Machine-learning estimates, not calculations

* Pm-3m TbMg(111) on Fm-3m PrH2(111): ML-estimated r2SCAN+rVV10 work of separation 1.5 J/m^2
* La(111) [Fm-3m] on top of PtSb(10-10) [P63/mmc]: ML-estimated r2SCAN+rVV10 work of separation 2.79 J/m^2
* LaPO4(001) (monazite structure) with a Pt(001) overlayer: ML-estimated r2SCAN+rVV10 (remark: this method failed a lab check: a work of adhesion's change between two substrates) work of separation 0.94 J/m^2
* Sr(001) on TiSi2(111) (C54 structure): ML-estimated r2SCAN+rVV10 (remark: this method has passed no lab check, and failed one on pairs that react) work of separation 1.57 J/m^2
* ZrRu(100) [Pm-3m] on top of RbLuO2(10-14) [R-3m]: ML-estimated r2SCAN+rVV10 (remark: this method failed a lab check: work of separation) work of separation 1.6 J/m^2
* Im-3m Fe(110) on Pm-3n Nb3Sn(100): ML-estimated r2SCAN+rVV10 work of separation 3.89 J/m^2
* Pnma SrZnO2(001) on P63/mmc YSF(0001): ML-estimated r2SCAN+rVV10 work of separation 1.37 J/m^2
* MnAl(201) [P4/mmm] on top of La2SiO5(100) [P21/c]: ML-estimated r2SCAN+rVV10 (remark: this method failed a lab check: work of separation) work of separation 1.31 J/m^2